A single gallium impurity atom in face-centered cubic Pt was studied in ML-r2SCAN meta-GGA, where its solution energy relative to the elemental solute equals -1.84 eV.
Within ML-r2SCAN meta-GGA, Nb2Pd6Rh (C2/m) is found to have an incompressibility of 211 GPa.
Within ML-r²SCAN+rVV10, Fe(110) on scheelite-type CaWO4(112) (remark: this method failed a lab check) is found to have a reversible work per unit area to separate the interface into two free surfaces of 1.06 J m-2.
amorphous SrO/Sc2O3-doped SiO2 (9.3 mol% SrO and 3.6 mol% Sc2O3) was studied in an ML model of a learned potential, where its density (d) equals 2.47 g cm⁻³.
amorphous As37Sb28Se35 was studied in ML-r²SCAN+rVV10 (remark: a learned potential made the glass), where its Young's modulus E equals 22.2 GPa.
Within ML-r2SCAN meta-GGA, a neutral Ta monovacancy in CoTa (Cmmm) (Ta-rich) is found to have an E_form of 2.98 eV.
Within ML-r²SCAN+rVV10, a-Se63Sb30Mg7 (remark: a learned potential made the glass) is found to have a mass per unit volume of 5.01 g cm⁻³.
A (1 1 3)-oriented surface of Cu3Ta5 (P4/mmm) was studied in ML-r2SCAN meta-GGA, where its vacuum work function equals 4.24 eV.
Br8IrNa2Tl (P2/m) was studied in ML-r²SCAN+rVV10, where its conduction-band effective mass equals 0.94 m_0.
Within ML-r²SCAN+rVV10, a-Y36Se36As28 (remark: a learned potential made the glass) is found to have a Young's modulus E of 52.4 GPa.
ErO3Y (P63cm) was studied in ML-r²SCAN+rVV10, averaged at 300 K, where its mean hole effective mass m_h* equals 2.71 m_0.
A (1 0 0)-oriented surface of BiIn2LuO9Sm2 (P21) was studied in ML-r2SCAN meta-GGA, where its specific surface energy equals 1.08 J m-2.